Values estimated by a neural network for real and hypothetical materials

[ML-r²SCAN+rVV10] Pt(111)/FeB-type TiSi(210) interface (remark: this method failed a lab check): work of separation = 4.55 J m-2
[ML-r²SCAN] amorphous Ba0.96Si0.04O1.04 (remark: a learned potential made the glass): ε(0) = 17.9
[ML-r²SCAN] Ag, dilute limit of Pd doping: solution energy relative to the elemental solute = -0.22 eV
[ML-r²SCAN+rVV10] NpRb2I4Br2 (C2/m): shear modulus G = 5.2 GPa